Rough figures, taken from calculations and perturbed at random

wurtzite GaN in P63mc, In on Ga's site next to O on N's site by approximate HSE06 → binding energy (positive if they attract) (Fermi level at the conduction band's bottom) 0.08 eV
calcium difluoride in Fm3̄m, No. 225, oxygen–vacancy complex (O_F–Vac_Ca) by approximate HSE06 (remark: the host may rearrange around O_F–v_Ca(-1); O_F–v_Ca can rearrange into a lower defect; the host may rearrange around O_F(+1)) → binding energy (positive if they attract) (O_F(+1) + v_Ca(-2) → O_F–v_Ca(-1)) 1.29 eV
wurtzite AlN in P63mc, Ca on Al's site next to interstitial H by approximate HSE06 → binding energy (positive if they attract) (Ca_Al(0) + H_i(+1) → Ca_Al–H_i(+1)) 1.15 eV
zinc monoxide, fluorine–vacancy complex (F_O–Vac_Zn) by approximate HSE06 → binding energy (positive if they attract) (Fermi level at the conduction band's bottom) 1.56 eV
indium monophosphide, zinc–vacancy complex (Zn_In–Vac_P) by approximate HSE06 → binding energy (positive if they attract) (Fermi level at the valence band's top) 1.68 eV
sapphire (aluminum(III) oxide), calcium–vacancy complex (Ca_Al–Vac_Al) by approximate HSE06 (remark: Ca_Al–v_Al(-4) may not be converged; Ca_Al–v_Al can rearrange into a lower defect; v_Al can rearrange into a lower defect) → binding energy (positive if they attract) (Ca_Al(-1) + v_Al(-3) → Ca_Al–v_Al(-4)) -1.39 eV
monoclinic HfO2 in P21/c, Mg on Hf's site next to Y on Hf's site by approximate HSE06 → binding energy (positive if they attract) (between neutral defects) 1.28 eV
elemental silicon, zinc–oxygen complex (Zn_Si–Oᵢ) by approximate HSE06 → binding energy (positive if they attract) (Zn_Si(0) + O_i(0) → Zn_Si–O_i(0)) 0.29 eV
4H-carborundum, gallium–oxygen complex (Ga_Si–O_C) by approximate HSE06 → binding energy (positive if they attract) (Ga_Si(-1) + O_C(+1) → Ga_Si–O_C(0)) 1.34 eV
cubic diindium trioxide, gallium–titanium complex (Ga_In–Ti_In) by approximate HSE06 → binding energy (positive if they attract) (between neutral defects) 0.39 eV
ordered Hf₀.₅Zr₀.₅O₂ in Pc, No. 7, aluminum–magnesium complex (Al_Zr–Mg_Hf), ordered alloy by approximate HSE06 (remark: Al_Zr–Mg_Hf can rearrange into a lower defect) → binding energy (positive if they attract) (Al_Zr(-1) + Mg_Hf(-2) → Al_Zr–Mg_Hf(-3)) -0.46 eV
molybdenite (moly disulfide) in P6₃/mmc, No. 194, fluorine–tungsten complex (F_S–W_Mo) by approximate HSE06 → binding energy (positive if they attract) (Fermi level at mid-gap) 0.11 eV
gallium monophosphide, cadmium–zinc complex (Cd_Ga–Zn_Ga) by approximate HSE06 → binding energy (positive if they attract) (Cd_Ga(-1) + Zn_Ga(-1) + 2 h⁺ → Cd_Ga–Zn_Ga(0)) -0.25 eV
romarchite (tin(II) oxide), indium–indium complex (In_Sn–In_Sn) by approximate HSE06 → binding energy (positive if they attract) (In_Sn(-1) + In_Sn(-1) → In_Sn–In_Sn(-2)) -0.11 eV
germanium, aluminum–hydrogen complex (Al_Ge–Hᵢ) by approximate HSE06 → binding energy (positive if they attract) (between neutral defects) 1.41 eV
zinc-blende GaAs in F-43m, B on Ga's site next to Si on Ga's site by approximate HSE06 → binding energy (positive if they attract) (between neutral defects) 0.06 eV
monoclinic zirconium(IV) oxide, titanium–oxygen complex (Ti_Zr–Oᵢ) by approximate HSE06 → binding energy (positive if they attract) (Ti_Zr(0) + O_i(-2) → Ti_Zr–O_i(-2)) 0.3 eV
cubic diamond (carbon), magnesium–carbon complex (Mg_C–Cᵢ) by approximate HSE06 (remark: Mg_C–C_i(0) has rearranged away from the named sites) → binding energy (positive if they attract) (between neutral defects) 4.81 eV
cadmium(II) telluride, silver–arsenic complex (Ag_Cd–As_Te) by approximate HSE06 → binding energy (positive if they attract) (Ag_Cd(0) + As_Te(-1) → Ag_Cd–As_Te(-1)) 0.5 eV
alpha-quartz silicon(IV) oxide, vacancy–hydrogen complex (Vac_Si–Hᵢ) by approximate HSE06 → binding energy (positive if they attract) (v_Si(0) + H_i(+1) → v_Si–H_i(+1)) 1.85 eV
beta-trisilicon tetranitride, germanium–vacancy complex (Ge_Si–Vac_Si) by approximate HSE06 (remark: Ge_Si–v_Si can rearrange into a lower defect; v_Si can rearrange into a lower defect) → binding energy (positive if they attract) (Ge_Si(0) + v_Si(-1) → Ge_Si–v_Si(-1)) 0.32 eV
rutile germanium(IV) oxide in P4₂/mnm, No. 136, arsenic–arsenic complex (As_Ge–As_Ge) by approximate HSE06 → binding energy (positive if they attract) (As_Ge(+1) + As_Ge(+1) → As_Ge–As_Ge(+2)) -0.12 eV
red copper oxide in Pn3̄m, No. 224, vacancy–hydrogen complex (Vac_O–Hᵢ) by approximate HSE06 (remark: the atom fills the vacancy) → binding energy (positive if they attract) (Fermi level at the valence band's top) 0.97 eV
beta-gallium sesquioxide in C2/m, No. 12, lithium–zirconium complex (Li_Ga–Zr_Ga) by approximate HSE06 → binding energy (positive if they attract) (Fermi level at mid-gap) 1.38 eV
cubic yttrium sesquioxide in Ia3̄, No. 206, aluminum–germanium complex (Al_Y–Ge_Y) by approximate HSE06 (remark: the host may rearrange around Al_Y–Ge_Y(+3)) → binding energy (positive if they attract) (Fermi level at the host's own trapped hole's level) 0.52 eV
h-BN in P63/mmc, C on B's site next to C on B's site by approximate HSE06 → binding energy (positive if they attract) (Fermi level at the conduction band's bottom) 0.01 eV